Rough figures, taken from calculations and perturbed at random

## bixbyite indium oxide, Mn$_{\mathrm{i}}$ diffusion, 2+ charge state, unpaired electrons: 5
approximate r2SCAN meta-GGA results
ΔE$_{m}$ for 3D migration: 0.09 eV

## monoclinic zirconia, vacancy-mediated Cl diffusion on the O sublattice, 1+ charge state
approximate HSE06 hybrid DFT results
remark: At the highest saddle the closed shell isn't the lowest electronic state
barrier to migration along the (1 0 0) plane: 2.42 eV

## gallium nitride (GaN), vacancy-mediated Sn diffusion on the Ga sublattice, 2- charge state
approximate HSE06 hybrid DFT results
barrier to migration along the (0 0 1) plane: 2.83 eV

## fluorite-type cobalt disilicide, vacancy-mediated Re diffusion on the Co sublattice
approximate r2SCAN meta-GGA results
ΔE$_{m}$ for 3D migration: 2.36 eV

## β-gallium oxide, Ti$_{\mathrm{i}}$ diffusion, 2+ charge state
approximate r2SCAN meta-GGA results
remark: In r2SCAN a form with the displaced host atom further from the guest, or the host further rearranged, lies up to 0.2 eV below the lowest compact form; In r2SCAN, at the highest saddle, a mostly filled level lies 0.21 eV above the host's conduction edge, so with that method's gap the defect may not hold this charge there; The program warned of excitonic_instability at the lowest form or on the highest hop, so an electronic state may not be the lowest; At the highest saddle the closed shell isn't the lowest electronic state
ΔE$_{m}$ ([0 0 1] direction): 1.1 eV

## wurtzite beryllium oxide, He$_{\mathrm{i}}$ diffusion, neutral charge state
approximate r2SCAN meta-GGA results
ΔE$_{m}$ ([0 0 1] direction): 1.38 eV

## HfO2 (P21/c), Ag migration by the interstitial mechanism, monoclinic, charge +1
approximate HSE06 hybrid DFT results
ΔE$_{m}$ for 3D migration: 2.63 eV

## 3C-silicon carbide, vacancy-mediated B diffusion on the Si sublattice, neutral charge state, unpaired electrons: 1
approximate HSE06 hybrid DFT results
ΔE$_{m}$ for 3D migration: 8.03 eV